Neural-network predictions for known or invented materials:

Task: estimate the ML-r2SCAN result for the Hf-Ni-Pd compound HfNi4Pd (space group #216).
Answer: Fermi-level DOS including spin-orbit effects 0.79 per eV per atom

Task: estimate the ML-r2SCAN+rVV10 result for AuGe3Te4 (space group #44).
Answer: Fermi-level DOS including spin-orbit effects 0.310 per eV per atom

Q: What does ML-r2SCAN give for the Ba-Pd-Zn compound BaPd3Zn2 (space group #191)?
A: The Fermi-level DOS including spin-orbit effects is 0.288 per eV per atom.

Q: What does ML-r2SCAN give for scandium iridium boride (ScIrB4) (space group #55)?
A: The Fermi-level DOS including spin-orbit effects is 0.227 per eV per atom.